Approximate values: calculated results with some random noise added.

For the H_{i}-S_{C} complex in cubic diamond (C), approximate HSE06 gives the transition level below conduction band (+1/0) as 1.56 eV.
For reference, the approximate HSE06 transition level below conduction band (0/-2) for Li on Zn's site next to Li on Zn's site in zinc-blende ZnSe (F-43m) is 2.16 eV.
Approximate HSE06 puts the transition level below conduction band (+2/+1) for the H_{i}-v_{Y} complex in cubic Y2O3 (remark: the host may rearrange around v_Y–H_i(+2); the host may rearrange around v_Y–H_i(+1)) at about 4.6 eV.
The short answer is that the approximate HSE06 transition level below conduction band (0/-1) for the v_{Ga}-C_{As} complex in gallium arsenide GaAs (remark: C_As–v_Ga(0) can rearrange into a lower defect; the host may rearrange around C_As–v_Ga(0); C_As–v_Ga can rearrange into a lower defect) is about 1.04 eV.
The transition level below conduction band (0/-2) that approximate HSE06 assigns to the H_{i}-v_{N} complex in β-Si3N4 (remark: the host may rearrange around v_N–H_i(0)) is about 1.62 eV.
System: the Si_{i}-Ge_{Si} complex in Si; functional: approximate HSE06; transition level below conduction band (+2/0): 0.50 eV.
For F on O's site next to Si on Ge's site in alpha-quartz GeO2 (P3121) (remark: F_O–Si_Ge(-1) has rearranged away from the named sites), the transition level below conduction band (+1/-1) at the approximate HSE06 level of theory is about 1.00 eV.
The approximate HSE06 result for the transition level below conduction band (0/-2) of the Y_{Hf}-La_{Hf} complex in polar orthorhombic HfO2 (Pca21) is 5.76 eV.
